Properties predicted by machine learning for known or invented materials (not first-principles results)

rhombohedral ThHSeCl in R3m, No. 160 by ML-r2SCAN+rVV10 => valence-band hole effective mass 1.5 m₀
orthorhombic Cs3RbV2Cu4Te8 in C222, No. 21 by ML-r2SCAN+rVV10 => modulus of rigidity 13 GPa
TiAuBi3 in Pmn21 by ML-r2SCAN+rVV10 => plasma energy ħω_p 3.0 eV
cubic YScInGa in F-43m, No. 216 by ML-DFT (r2SCAN) => enthalpy of formation -0.6 eV/atom
a-Y0.54Hf0.34Na0.12O1.55 by ML-r2SCAN+rVV10 (remark: a learned potential made the glass) => energy of formation -3.7 eV/atom
(120) orthorhombic Hf2Zn3 surface in Fdd2, No. 43 by ML-DFT (r2SCAN) => surface energy per unit area 1.9 J/m²
NiZn on GaAs(110) by ML-r2SCAN with HSE06 band edges (remark: this method failed a lab check) => n-type Schottky barrier 0.6 eV
VTaB2 in Pmmm, (110) surface by ML-DFT (r2SCAN) => workfunction 4.5 eV